# ML estimates for materials that may not exist (not simulated directly)

ML-r²SCAN on a learned potential's paths run on trigonal Ca6AuSc2 in P-3m1, calcium vacancy (V(Ca)) diffusion, path: the easiest finished: diffusion barrier = 0.3 eV
ML-r2SCAN run on orthorhombic CsRbSn2P2 in Pmc21 finished: shear modulus μ = 12 GPa
ML-r²SCAN+rVV10 with HSE06 band edges run on W(111) [Im-3m]/hexagonal InN(0001)A stack (remark: this method failed a lab check) finished: n-type barrier height = -0.8 eV
ML-r²SCAN+U run on LiMg7V15PO32 in P1 finished: shear modulus μ = 70 GPa
ML-r2SCAN run on hexagonal Li2Ir in P6/mmm finished: plasma energy ħω_p = 6.4 eV
ML-r2SCAN run on monoclinic AcH(CN2) in P21/m finished: mean linear CTE at 300 K = 12 10⁻⁶/K
ML-r²SCAN with HSE06 band edges run on BAs in F-43m, C on B's site (remark: further charges may be stable) finished: (+1/0) defect level above the top of the valence band = 1.6 eV
ML-r2SCAN run on monoclinic LiBaAlP2 in C2/m finished: effective mass of electrons = 0.4 m0